| Crystal | Symmetry | System | Functional | Remark | Result |
|---|---|---|---|---|---|
| Sc7CoO12 | R-3 | (01-12) surface plane | ML-RPBE | - | hydrogen adsorption energy calculated with the RPBE functional -0.43 eV |
| PbI2 monolayer/RhTe2 | - | - | ML-r²SCAN+rVV10 | - | rigid work of separation 0.21 J/m^2 |
| Cd2SnSiP4 | I-4 | Tm on Cd's site | ML-r²SCAN with HSE06 band edges | further charges may be stable; 4f levels left out | (0/-) defect level above the top of the valence band 1.93 eV |
| Ba2AuBi | Fm-3m | - | ML-DFT-r2SCAN | - | ε_elec from r2SCAN 17.7 |